* Ge2 Na6 S1 Te10 Ti3 (space group P2₁/c): ML-r2SCAN+rVV10 electron density of states mass 3.5 m_e
* F6 In1 K3 (space group Pnma): ML-r²SCAN electron density of states mass 0.63 m_e